Properties predicted by machine learning for possibly hypothetical materials (not first-principles results)

Sr2CaSbP (space group P21/m) / ML-r2SCAN+rVV10 / maximum phonon gap width Δω_max 21 cm-1
K2ZnNp3O12 (space group P21, no. 4) / ML-r2SCAN shifted to the HSE06 gap / linear absorption coefficient (direct transitions, 589 nm) 0 per μm